{"compound": "Sr4Mg6CuRhS12", "space_group": "Cmc21", "system": "S-site vacancy (V_S), in the growth that favours it most", "method": "ML-r2SCAN+rVV10 with HSE06 band edges", "remark": "further charges may be stable", "defect formation enthalpy with the Fermi energy at midgap [eV]": 2.69}
{"compound": "copper(I) ferrite", "space_group": "R-3m", "system": "Mg-on-Fe substitution (Mg_Fe), in the growth that favours it most", "method": "ML-r2SCAN with HSE06 band edges", "remark": "further charges may be stable", "defect formation enthalpy with the Fermi energy at midgap [eV]": 0.21}
{"compound": "Mg3BeS4", "space_group": "P-43m", "system": "Mg self-interstitial (Mg_i), in the growth that favours it most", "method": "ML-r2SCAN with HSE06 band edges", "remark": "further charges may be stable", "defect formation enthalpy with the Fermi energy at midgap [eV]": 1.03}
{"compound": "Hf2N2S", "space_group": "P-3m1", "system": "Mn on Hf's site, in the growth that favours it most", "method": "ML-r2SCAN with HSE06 band edges", "remark": "further charges may be stable", "defect formation enthalpy with the Fermi energy at midgap [eV]": 1.83}
{"compound": "NaInSi2P4", "space_group": "I-4", "system": "Sb-on-Si substitution (Sb_Si)", "method": "an ML model of the study of a defect (r2SCAN, against HSE06's band edges)", "remark": "further charges may be stable", "E_form (mid-gap Fermi level, growth conditions favoring the defect) [eV]": 1.10}
{"compound": "Sc2Hf2O7", "space_group": "C2/m", "system": "Hf-site vacancy (V_Hf), in the growth that favours it most", "method": "ML-r2SCAN with HSE06 band edges", "remark": "further charges may be stable", "defect formation enthalpy with the Fermi energy at midgap [eV]": 4.34}
{"compound": "ordered AlAs0.2P0.8", "space_group": "Cmc21", "system": "Si-on-P substitution (Si_P)", "method": "an ML model of the study of a defect (r2SCAN+rVV10, against HSE06's band edges)", "remark": "further charges may be stable", "E_form (mid-gap Fermi level, growth conditions favoring the defect) [eV]": 1.02}
{"compound": "SrBaSbF", "space_group": "P4/nmm", "system": "Os-on-Sb substitution (Os_Sb), in the growth that favours it most", "method": "ML-r2SCAN with HSE06 band edges", "remark": "further charges may be stable", "defect formation enthalpy with the Fermi energy at midgap [eV]": 2.25}
{"compound": "AgAlTeSe", "space_group": "I212121", "system": "Be on Al's site, in the growth that favours it most", "method": "ML-r2SCAN+rVV10 with HSE06 band edges", "remark": "further charges may be stable", "defect formation enthalpy with the Fermi energy at midgap [eV]": 0.37}
{"compound": "Ca2CoTaO6", "space_group": "Fm-3m", "system": "H in an interstitial position (H_i), in the growth that favours it most", "method": "ML-r2SCAN with HSE06 band edges", "remark": "further charges may be stable", "defect formation enthalpy with the Fermi energy at midgap [eV]": 0.90}
{"compound": "TlTa7O19", "space_group": "P-6c2", "system": "Tl-on-Ta antisite (Tl_Ta), in the growth that favours it most", "method": "ML-r2SCAN with HSE06 band edges", "remark": "further charges may be stable", "defect formation enthalpy with the Fermi energy at midgap [eV]": 3.07}
{"compound": "Cs4HgSb2", "space_group": "R-3m", "system": "Hg-on-Cs antisite (Hg_Cs), in the growth that favours it most", "method": "ML-r2SCAN+rVV10 with HSE06 band edges", "remark": "further charges may be stable", "defect formation enthalpy with the Fermi energy at midgap [eV]": 1.16}